Approximate values: calculated results with some random noise added.

Within approximate r2SCAN+rVV10 with HSE06 band edges, the conduction offset (film less substrate) for Fd-3m Si(110) on Ia-3 Sc2O3(110) comes to about -1.40 eV.
The shift of the band offsets (In0.5Al0.5P less In0.5Ga0.5P) that approximate r²SCAN assigns to Sc substituting for Al, Ga or In at the In0.5Al0.5P/In0.5Ga0.5P(001) interface (1.55×10¹⁴ per cm²) is 0.02 eV.
In approximate r²SCAN, the segregation energy per defect associated with the S-doped Σ3(111) Cu grain boundary (dopant on the compressed Cu site, large-volume Cu site vacant, 3-fold supercell) is -0.1 eV.
Based on approximate HSE06+SOC, the segregation energy from the bulk for P_Si in the film at the a-Ti0.50Si0.50/Si interface (sample 17, site 7, neighbors: 7 Ti, 2 Si) is estimated at about -0.91 eV.
Q: What is the approximate HSE binding energy (positive if they attract) (between neutral defects) for a zinc–tin defect pair (Zn_Ga–Sn_Ga) in beta-gallium oxide (C2/m, no. 12)? A: about 3.77 eV.
Within the approximate r2SCAN+rVV10 with HSE06 band edges approximation, the hole barrier from the lower sheet into the upper for a vertical molybdenum sulfide selenide/ZrSeS heterostructure of monolayers (remark: this method failed a lab check: barrier for holes) takes the value about 0.35 eV.
We consider Sn in place of Ge or Si at the interface of Ge on Si(111) (1.95×10¹⁴ per cm²), for which the approximate r²SCAN partition energy (inside Ge less inside Si) is 0.07 eV.
Approximate r2SCAN+rVV10 with HSE06 band edges electron barrier for the P6_422 tantalum disilicide (10-10)/Pnma antimony trisulfide (100) interface (remark: this method failed a lab check: a barrier's change between two metals on one substrate): 1.10 eV.
Here the migration barrier (within the (0 0 1) plane) for Br_i diffusion in wurtzite zinc oxide (P6_3mc, no. 186, 1+ charge state) (remark: In r2SCAN a form with the displaced host atom further from the guest, or the host further rearranged, lies up to 0.2 eV below the lowest compact form) is given by approximate r²SCAN as 0.85 eV.
